* MnCuAgPbBr8 [P-4m2]: ML-r2SCAN+U+rVV10 formation energy per atom -0.71 eV atom⁻¹
* Au3Li [#166]: ML-PBEsol formation energy per atom -0.30 eV atom⁻¹